Approximate values: calculated results with some random noise added.

Note that the approximate HSE06 interfacial segregation energy (Si bulk reference) for Li_i at the Si0.5Ge0.5/Si(111) heterointerface (1.95·10¹⁴ at./cm²) (remark: the alloy is an ordered stand-in) is about 0.0 eV.
Approximate r2SCAN predicts the interfacial segregation energy (Ge bulk reference) for the Ge/Si(111) heterojunction with H incorporated interstitially at the interface (1.95·10¹⁴ at./cm²) to be about -0.1 eV.
For a Σ3(112) grain boundary in Mo with O in hole 1 and O in hole 2 and S for its tight atom, in a 2-fold cell, the approximate r²SCAN (Ansatz, relaxing) ΔE_seg per defect is about -1.57 eV.
For the metastable acceptor ionization energy (0/−) of a scandium dopant on a hafnium site paired with an yttrium dopant on a hafnium site in ordered Hf0.5Zr0.5O2 (Pc, no. 7, ordered mixed crystal), approximate HSE06 yields about 0.67 eV.
The entry for an indium monovacancy paired with hydrogen at an interstitial site in bixbyite In2O3 records the approximate HSE06 metastable (−/2−) thermodynamic transition level above the valence band edge as about 1.5 eV.
